{"compound": "AlAs0.125P0.8125Sb0.0625/Si on GaAs(001)", "method": "ML-HSE06 + SOC", "predicted second layer's gap [eV]": 0.74}
{"compound": "junction between In0.1875Ga0.8125As0.75P0.25 and In0.1875Al0.6875Ga0.125P, pseudomorphic on GaAs(001)", "method": "ML-HSE06 + SOC", "predicted second layer's gap [eV]": 1.99}
{"compound": "junction between CdSe0.0625Te0.9375 and Hg0.6875Cd0.3125Te, pseudomorphic on CdTe(001)", "method": "ML-HSE06 + SOC", "predicted second layer's gap [eV]": 0.153}
{"compound": "junction between Al0.75Ga0.25P and GaAs0.8125P0.1875, pseudomorphic on In0.0625Al0.9375P(001)", "method": "ML-HSE06 + SOC", "predicted second layer's gap [eV]": 1.66}
{"compound": "junction between Hg0.5625Mg0.4375Te and AlSb, pseudomorphic on CdTe(110)", "method": "ML-HSE06 + SOC", "predicted second layer's gap [eV]": 0.90}
{"compound": "In0.25Al0.125Ga0.625As/In0.5625Al0.125Ga0.3125As0.875Sb0.125 on GaAs(001)", "method": "ML-HSE06 + SOC", "predicted second layer's gap [eV]": 0.66}
{"compound": "CdS0.375Se0.5625Te0.0625/CdS on InP(001)", "method": "ML-HSE06 + SOC", "predicted second layer's gap [eV]": 2.08}
{"compound": "GaAs/Si0.0625Ge0.84375Sn0.09375 on GaAs(110)", "method": "ML-HSE06 + SOC", "predicted second layer's gap [eV]": 0.453}
{"compound": "junction between Hg0.5Zn0.375Mg0.125S and Zn0.9375Mg0.0625S0.3125Se0.6875, pseudomorphic on InAs(110)", "method": "ML-HSE06 + SOC", "predicted second layer's gap [eV]": 0.95}
{"compound": "GaAs0.375P0.5Sb0.125/Al0.25Ga0.75As0.875Sb0.125 on InAs(110)", "method": "ML-HSE06 + SOC", "predicted second layer's gap [eV]": 0.365}
{"compound": "junction between In0.125Al0.3125Ga0.5625N and In0.0625Al0.0625Ga0.875N, pseudomorphic on Al0.9375Ga0.0625N(0001)", "method": "ML-HSE06 + SOC", "predicted second layer's gap [eV]": 3.02}
{"compound": "junction between GaSb and In0.5625Al0.4375As, pseudomorphic on In0.125Al0.875Sb(110)", "method": "ML-HSE06 + SOC", "predicted second layer's gap [eV]": 0.479}
{"compound": "junction between Zn0.125Mg0.875S0.875Se0.125 and Si0.21875Ge0.6875Sn0.09375, pseudomorphic on Si(001)", "method": "ML-HSE06 + SOC", "predicted second layer's gap [eV]": 0.485}
{"compound": "Hg0.125Cd0.875S0.25Se0.75/GaSb on InAs(110)", "method": "ML-HSE06 + SOC", "predicted second layer's gap [eV]": 0.603}
{"compound": "Hg0.125Zn0.875Se/ZnS0.375Te0.625 on InP(001)", "method": "ML-HSE06 + SOC", "predicted second layer's gap [eV]": 1.85}
{"compound": "junction between AlSb and In0.625Al0.375As0.5625Sb0.4375, pseudomorphic on GaSb(110)", "method": "ML-HSE06 + SOC", "predicted second layer's gap [eV]": 0.76}
{"compound": "junction between CdTe and Hg0.5Zn0.0625Cd0.4375Te, pseudomorphic on CdTe(110)", "method": "ML-HSE06 + SOC", "predicted second layer's gap [eV]": 0.370}
{"compound": "Al0.6875Ga0.3125P/Hg0.3125Cd0.0625Mg0.625S on InP(001)", "method": "ML-HSE06 + SOC", "predicted second layer's gap [eV]": 2.32}
{"compound": "junction between MgS and Hg0.0625Mg0.9375S0.625Se0.375, pseudomorphic on Ge(110)", "method": "ML-HSE06 + SOC", "predicted second layer's gap [eV]": 3.36}
{"compound": "In0.375Al0.4375Ga0.1875As/In0.3125Ga0.6875As on InP(001)", "method": "ML-HSE06 + SOC", "predicted second layer's gap [eV]": 0.595}
{"compound": "junction between In0.1875Ga0.8125Sb and Al0.8125Ga0.1875As, pseudomorphic on GaAs(001)", "method": "ML-HSE06 + SOC", "predicted second layer's gap [eV]": 1.97}
{"compound": "junction between InAs and In0.375Al0.625As, pseudomorphic on InP(001)", "method": "ML-HSE06 + SOC", "predicted second layer's gap [eV]": 1.60}
{"compound": "junction between In0.8125Al0.1875Sb and InSb, pseudomorphic on CdTe(110)", "method": "ML-HSE06 + SOC", "predicted second layer's gap [eV]": 0.090}
{"compound": "junction between InP and In0.25Al0.75As0.4375Sb0.5625, pseudomorphic on ZnSe(001)", "method": "ML-HSE06 + SOC", "predicted second layer's gap [eV]": 0.94}